Machine-learning estimates, not calculations

We ran ML-HSE06 on a K–Ni defect pair (K_Zr–Ni_i) in monoclinic ZrO2 (P2_1/c) and found that its pair binding energy for Fermi level in the middle of the gap (positive = bound) is 1.48 eV.

When a defect pair of a Ge substitutional on Si and a vanadium substitutional on C in 4H-SiC is calculated with ML-predicted HSE06, the pair binding energy for neutral pair from neutral constituents (positive = bound) is 0.2 eV.

We ran estimated r2SCAN on Ag migration by the vacancy mechanism in CoSi2 (Fm-3m) (fluorite-type, on Si's site, paired with a vacancy of Si) and found that its migration barrier is 1.79 eV.

We ran ML-HSE06 on a Zn–vacancy defect pair (Zn_W–Vac_S) in tungstenite (WS2) (P6_3/mmc) and found that its pair binding energy for (Zn_W-Vac_S)²⁻ formed from Zn_W²⁻ + Vac_S⁰ (positive = bound) is 0.61 eV.